Predictions of a model fitted to DFT for possibly hypothetical materials.

Calculations on BaCd/a-Al₂O₃, with 2 interfacial O atoms per nm² with ML-r²SCAN (remark: a learned potential made the glass) yield an unrelaxed W_sep of 2.2 J/m^2.

Calculations on LuTi/a-HfO₂ with ML-r²SCAN (remark: a learned potential made the glass) yield an unrelaxed W_sep of 4.1 J/m^2.

Calculations on largely disordered RuZr/a-Al₂O₃, with 4.5 interfacial O atoms per nm² with ML-r²SCAN (remark: a learned potential made the glass) yield an unrelaxed W_sep of 3.3 J/m^2.

Calculations on Ni₃Ru/a-HfSiO₄ with ML-r²SCAN (remark: a learned potential made the glass) yield an unrelaxed W_sep of 1.1 J/m^2.

Calculations on W₃La/a-ZrO₂ with ML-r²SCAN (remark: a learned potential made the glass) yield an unrelaxed W_sep of 3.0 J/m^2.

With ML-r²SCAN, we obtain for largely disordered Ca₃Ir/a-HfSiO₄ (remark: a learned potential made the glass) an unrelaxed W_sep of 2.9 J/m^2.

With ML-r²SCAN, we obtain for Fe₃Mo/a-HfO₂, with 7 interfacial O atoms per nm² (remark: a learned potential made the glass) an unrelaxed W_sep of 2.7 J/m^2.

With ML-r²SCAN, we obtain for Zn₃Sb/a-ZrO₂ (remark: a learned potential made the glass) an unrelaxed W_sep of 0.8 J/m^2.